Learned estimates of DFT results for possibly hypothetical materials

[ML-r²SCAN] Ba₄₂Tm₃Zn₉Ga₇Ru (space group C2, no. 5): average sound velocity = 1.43 km/s
[ML-PBEsol+U] Sr₂MnWO₆ (space group Fm-3m, no. 225): reflectivity below the band gap = 0.143